Surrogate-model predictions

According to surrogate r2SCAN+rVV10, cubic ScB₁₂(111) grown on cubic TiW(111) [bcc (111)] has a work of separation of 5.7 J/m².
According to surrogate r2SCAN+rVV10, CuAu-type NbIr(101) grown on hexagonal Nb₂AlC(101̄0) has a work of separation of 3 J/m².
According to surrogate r2SCAN+rVV10, tetragonal PdHg(110) grown on body-centered cubic K(111) has a work of separation of 1.1 J/m².
According to surrogate r2SCAN+rVV10, body-centered cubic Na(100) grown on cubic ScAuSn(100) (remark: this method failed a lab check: work of separation) has a work of separation of 1.2 J/m².
According to surrogate r2SCAN+rVV10, hexagonal InGaO₃(0001) grown on cubic Tl₂PtCl₆(111) has a work of separation of 0.3 J/m².
According to surrogate r2SCAN+rVV10, the rhombohedral MoB2-type MoB₂(101̄4)–Sb(0001) interface (remark: this method has passed no lab check, and failed one on pairs that react) has a work of separation of 1.2 J/m².
According to surrogate r2SCAN+rVV10, tetragonal Ni₃P(101) grown on orthorhombic Si₂N₂O(010) (remark: this method failed a lab check: work of separation) has a work of separation of 2 J/m².
At the surrogate r2SCAN+rVV10 level, I4/mmm NbPd3(001) on Fd-3m MgSc2S4(100) (remark: this method failed a lab check: work of separation) shows a work of separation of 1.9 J/m².
According to surrogate r2SCAN+rVV10, tetragonal InBi(102) grown on calcium ferrite-type SrIn₂O₄(100) (remark: this method failed a lab check: work of separation) has a work of separation of 1 J/m².
At the surrogate r2SCAN+rVV10 level, orthorhombic CaAg(010) grown on hexagonal NdGa₂(101̄1) shows a work of separation of 1.5 J/m².
At the surrogate r2SCAN+rVV10 level, the Ca-terminated orthorhombic perovskite-type CaZrO₃(010)–Sn(100) interface (remark: this method failed a lab check: a work of adhesion's change between two substrates) shows a work of separation of 0.7 J/m².
At the surrogate r2SCAN+rVV10 level, tetragonal FePt(001) grown on orthorhombic In₄Te₃(010) (remark: this method failed a lab check: work of separation) shows a work of separation of 1.7 J/m².
According to surrogate r2SCAN+rVV10, Fm-3m ZrO2(110) on R-3m GaGeTe(0001) has a work of separation of 0.5 J/m².
At the surrogate r2SCAN+rVV10 level, tetragonal TaRu(110) grown on tetragonal VNi₃(112) shows a work of separation of 5.3 J/m².
According to surrogate r2SCAN+rVV10, I41/amd Sn(100) on I-42m Cu2ZnGeS4(110) (remark: this method failed a lab check: work of separation) has a work of separation of 0.6 J/m².
According to surrogate r2SCAN+rVV10, Chevrel-phase Mo₃Te₄(101̄1) grown on tetragonal Nb₅Se₄(110) has a work of separation of 0.9 J/m².